Machine-learning estimates, not calculations

At the estimated r2SCAN+rVV10 level, Pnma Co2Si(101) on P63/mcm Ti5Si3(10-11) shows a work of separation (WoS) of 4.7 J/m². According to estimated r2SCAN+rVV10, the LiZn(110)/Pd3B(010) interface has a work of separation (WoS) of 3 J/m². According to estimated r2SCAN+rVV10, the TiSi(001)/YSi(010) interface has a work of separation (WoS) of 1.8 J/m². According to estimated r2SCAN+rVV10, the CuAl2(101)/AlB2-type YSi2(10-10) interface has a work of separation (WoS) of 2 J/m². According to estimated r2SCAN+rVV10, the Ta2N(0001)/Ge2ON2(010) interface (remark: this method failed a lab check: work of separation) has a work of separation (WoS) of 4.9 J/m². According to estimated r2SCAN+rVV10, the hexagonal NbN(10-12)/CuS2(100) interface has a work of separation (WoS) of 4.2 J/m². At the estimated r2SCAN+rVV10 level, the Ta3AlC2(0001)/Ir2P(110) interface shows a work of separation (WoS) of 5.4 J/m². According to estimated r2SCAN+rVV10, the Tm(10-11)/ScGe(111) interface has a work of separation (WoS) of 2.4 J/m². According to estimated r2SCAN+rVV10, the NiB(110)/CoAl(100) interface has a work of separation (WoS) of 5 J/m². According to estimated r2SCAN+rVV10, I4/m Nb21S8(100) on Fm-3m DyH2(111) has a work of separation (WoS) of 1.9 J/m². At the estimated r2SCAN+rVV10 level, the Na(100)/Ti8C5(01-12) interface shows a work of separation (WoS) of 0.8 J/m². At the estimated r2SCAN+rVV10 level, the Ag(110)/Ca2Al2O5(010) interface (remark: this method failed a lab check: work of separation) shows a work of separation (WoS) of 1 J/m². According to estimated r2SCAN+rVV10, the Pt2Ge3(201)/K2PdCl4(201) interface (remark: this method failed a lab check: work of separation) has a work of separation (WoS) of 0.5 J/m². At the estimated r2SCAN+rVV10 level, the Ti5Te4(110)/GaSb(110) interface (remark: this method failed a lab check: work of separation) shows a work of separation (WoS) of 0.4 J/m². At the estimated r2SCAN+rVV10 level, the TiSb2(110)/Ti(10-10) interface shows a work of separation (WoS) of 3.2 J/m². At the estimated r2SCAN+rVV10 level, the MoP(10-11)/PdCoO2(0001) interface shows a work of separation (WoS) of 4.7 J/m².